Approximate values from a learned model for possibly hypothetical materials (not simulated directly).

Formula	Symmetry	Functional	E_form [eV/atom]
O₁₄Se₃Sr₄Zn₂	Pca2₁	ML-r2SCAN+U	-2.01
FeNi₂₃Pd₈	P4/mmm	ML-r2SCAN	0.01
Cd₃Ho₄IrMg₃Te₃	R3m	ML-r2SCAN+rVV10	-0.81
MgNb6O16	Pm	ML-r2SCAN	-2.88